- melt-quenched amorphous La₂O₃–Al₂O₃ (68 mol% La₂O₃, 32 mol% Al₂O₃): ML-r2SCAN (remark: a learned potential made the glass) low-frequency dielectric constant 20.8
- amorphous Co76Ta24 oxide: ML-r2SCAN (remark: a learned potential made the glass) low-frequency dielectric constant 15.3